Cu1 Nb1 Zn3 (#221) by ML-r²SCAN -> interband ε2 (2 eV) 12.8
K1 Li2 Se4 V1 (#40) by ML-r2SCAN+rVV10 -> density 3.28 g/cm³